Machine-learning estimates, not calculations

Task: estimate the ML-r2SCAN+rVV10 result for an AlAs(110)/LaCrO₃(001) stack.
Answer: work of separation 2.2 J/m²

Task: estimate the ML-r2SCAN+rVV10 result for Im-3m Na(111) on P42/mnm MoO2(001).
Answer: work of separation 1.2 J/m²

Task: estimate the ML-r2SCAN+rVV10 result for a Zr₂Si(101)/RbDyO₂(101̄4) stack (remark: this method failed a lab check: work of separation).
Answer: work of separation 1.4 J/m²

Q: What does ML-r2SCAN+rVV10 give for a trigonal SiO₂(011̄1)/Sm₂O₂S(0001) stack?
A: The work of separation is 2.3 J/m².

Task: estimate the ML-r2SCAN+rVV10 result for a Ta₃N₅(001)/TlF(100) stack.
Answer: work of separation 0.6 J/m²

Q: What does ML-r2SCAN+rVV10 give for a LaH₂(111)/Nb₃Se₄(112̄0) stack?
A: The work of separation is 1.2 J/m².

Q: What does ML-r2SCAN+rVV10 give for a Lu(101̄0)/Zr₃Si(100) stack?
A: The work of separation is 3.1 J/m².

Q: What does ML-r2SCAN+rVV10 give for Fd-3m LaNi2(100) on Fm-3m ScB12(110)?
A: The work of separation is 3.8 J/m².

Q: What does ML-r2SCAN+rVV10 give for a HfSiS(001)/BaAgSb(101̄0) stack (remark: this method failed a lab check: work of separation)?
A: The work of separation is 0.5 J/m².

Q: What does ML-r2SCAN+rVV10 give for F-43m BeTe(110) on P3121 BeF2(10-11)?
A: The work of separation is 0.4 J/m².

Q: What does ML-r2SCAN+rVV10 give for a ThTe(100)/In₄Se₃(010) stack (remark: this method failed a lab check: work of separation)?
A: The work of separation is 1.9 J/m².

Q: What does ML-r2SCAN+rVV10 give for a Pt(100)/NaTmS₂(101̄4) stack (remark: this method failed a lab check: work of separation)?
A: The work of separation is 2 J/m².

Task: estimate the ML-r2SCAN+rVV10 result for a BaMoO₃(111)/BiOI(001) stack (remark: this method failed a lab check: work of separation).
Answer: work of separation 1.1 J/m²

Task: estimate the ML-r2SCAN+rVV10 result for a V₃Ge(110)/Ta₂GaC(0001) stack.
Answer: work of separation 5 J/m²

Task: estimate the ML-r2SCAN+rVV10 result for Pm-3m Cu3Au(111) on P213 RhSi(110).
Answer: work of separation 2.8 J/m²

Q: What does ML-r2SCAN+rVV10 give for a Co₂Al₉(001)/Ca(100) stack?
A: The work of separation is 1.9 J/m².